Estimates, from a fitted model

For each compound: ML-estimated forbidden gap [electronvolts]; ML-estimated elastic modulus [GPa]
Cs₂Zn₃S₄ (cesium zinc sulfide) is 3.98 45.5
P₁.₉₆RuAs₀.₀₄O₇ is 1.80 89
BiI₀.₁Br₀.₉O is 2.29 54
Cd₄YAgSe₆ (cadmium yttrium silver selenide) is 1.63 47.1
Ag₈Se₆Si is 1.09 33.9
Co₀.₈Zn₀.₂O₁.₉₆₈ (cobalt zinc oxide) is 1.10 102
Bi₃Br₉S₃Yb₂ is 1.91 28.1
RbAl5Zn4Se12 is 3.09 51
Sr₂Ni₀.₆₂Zn₀.₃₈TeO₆ is 3.81 132
B₆Cs₄Ge₃O₁₇ is 5.51 81
Cu₀.₉₉₉Ag₀.₀₀₁Cl (copper silver chloride) is 3.32 27.0
BN₀.₉₇O₀.₀₃ is 5.93 485
Si₀.₉₅Ge₀.₀₅Te₂ is 1.35 27.2
Mg₀.₇Ba₀.₃CdS₂ (magnesium barium cadmium sulfide) is 3.02 54
Rb₄ZnBr₆ (rubidium zinc bromide) is 5.51 17.2
MgGa₃.₉₈In₀.₀₂CuSe₈ (No. 227) is 1.66 61
I₁₀NaO₁₀Sb₃Sn₆ is 2.17 32.1
RbZn2S2 is 3.24 53
Bi₄Sn₀.₁Si₂.₉O₁₂ is 4.34 116
potassium tetrathioarsenate is 3.07 17.2
NaLa₀.₉Ce₀.₁Se₂ (sodium lanthanum cerium selenide) (No. 166) is 2.41 53
Rb2Ru4S19Se4 is 1.48 32.3
MgHg₂Cd₀.₉₂Ba₀.₀₈Te₄ is 0.90 35.0
Hg₃AsS₃.₂Se₀.₈Br is 2.28 36.8